## tetragonal AuPdKTe (space group P4/nmm)
ML-DFT (r2SCAN) results
bulk modulus: 33.2 GPa

## hexagonal Sb4Se3SI4 (space group P63)
ML-r2SCAN+rVV10 results
mean electron mass: 0.61 m_e

## tetragonal Cr6Be6N11 (space group P4/m)
ML-DFT (r2SCAN) results
energy of formation: -0.85 eV/atom

## P42/mnm MoO2(101) on Pnma SrSnO3(001)
ML-r2SCAN+rVV10 results
remark: this method failed a lab check
work of separation: 2.47 J/m²

## orthorhombic Zr2PtCa (space group Cmcm)
ML-r2SCAN+rVV10 results
shear modulus: 34.1 GPa

## Na2In2Pt2F17 (space group C2/m)
ML-hybrid DFT (HSE06) results
estimated band gap: 0.39 eV

## hexagonal Fe2BaBr8 (space group P6322)
ML-hybrid DFT (HSE06) results
electronic permittivity: 3.42

## amorphous zinc germanium indium oxide (Zn0.37Ge0.34In0.29O1.485)
ML-DFT (r2SCAN) results
remark: a learned potential made the glass
static dielectric constant: 12.3

## Rb2MgH4 (space group Pnma)
ML-hybrid DFT (HSE06) results
electronic permittivity: 2.66

## trigonal Rh6Tl11KF36(0001) slab (space group P3)
ML-DFT (r2SCAN) results
surface energy: 0.15 J/m2

## monoclinic SbAs3Se6 (space group P21/m), point defect C_As, in the growth limit that most favours this defect
ML-r2SCAN+rVV10 with HSE06 band edges results
remark: further charges may be stable
formation energy with Fermi level in mid gap: 2.11 eV

## orthorhombic Cu4LaSr(801) slab (space group Pmmm)
an ML model of the study of adsorption in HSE06+D4 (starting from r2SCAN's structures) results
adsorption energy of HCOO by HSE06+D4: -3.33 eV